Estimates, from a fitted model

Each compound, then its ML-estimated total thermal conductivity [W m⁻¹ K⁻¹]
Na2P4O7 | 2.78
SrCa4Tl6S8 | 1.02
Bi2Rb3I6Cl3 | 0.236
RhLaN | 7.6
Zr1.12Ir0.98Sb0.828In0.072 | 5.3
ScGaS3 | 3.30
Na2CdSiSe4 | 0.76
Ba6Al3GaAs8 | 1.01